Within ML-r2SCAN, In and Al on each other's sites in orthorhombic ScAl35In14Os2 (space group Ibam) (charge: 0) is found to have a total energy change on exchanging the positions of two nearby atoms of -0.06 eV. Within ML-r2SCAN, orthorhombic Ag2PaS5 (space group Pnma) is found to have an elastic shear modulus of 19.5 GPa. the junction between PbSnxTi1−xO3 (x = 0.5) and BiAlxSc1−xO3 (x = 0.25) (substrate: SrSnO3(001)) was studied in an ML model of a dielectric-dependent hybrid + SOC (remark: this method failed a lab check), where its VBM of PbSn0.5Ti0.5O3 relative to BiAl0.25Sc0.75O3 equals 0.04 eV. the tetragonal Ga2AlAs3 (116) surface (space group I-4m2) was studied in an ML model of the study of adsorption in HSE06+D4 (starting from r2SCAN+rVV10's structures), where its ΔE_ads of S (HSE06-D4) equals -0.25 eV.